{"formula": "rhombohedral Ho₆WO₁₂", "sg": "R3̄", "case": "at 300 K", "xc": "ML-DFT-r2SCAN", "phonon thermal conductivity of the isotopically pure crystal [W/mK]": 4.3}